Output of a DFT surrogate.

| crystal | symmetry | functional | HSE06-calculated hydrogen adsorption energy ΔE_H [eV] |
|---|---|---|---|
| (110)-oriented Ni1 O2 Rb2 surface | I4/mmm | an ML model of the study of adsorption in HSE06 (starting from r2SCAN's structures) | -0.41 |